Surrogate-model predictions

{"compound": "R-3m Ti8C5(0001) on P6/mmm ScB2(0001)", "method": "estimated r²SCAN+rVV10", "work of separation W_sep [J/m2]": 8.41}
{"compound": "rhombohedral KDyS2(10-14) grown on cubic ZrO2(110)", "method": "estimated r²SCAN+rVV10", "work of separation W_sep [J/m2]": 0.88}